Estimates from a network trained on simulations for materials that may not exist

Formula	Symmetry	System	Functional	Result
Hg8Ge3F22	Pnma	-	ML-r2SCAN+rVV10 and r2SCAN	average energy of the polar longitudinal-optic modes 28 meV
Mg7CdZn56O64	Cm	(11-3) surface	ML-r²SCAN	half the trace of the surface stress tensor (tensile positive) -0.6 N/m
Ag4SbTe2	C2	-	ML-r2SCAN+rVV10	elastic modulus 36 GPa
CaLiAs<sub>2</sub>O<sub>6</sub>F	Imma	-	ML-r²SCAN	cohesive energy with SOC 4.6 eV per atom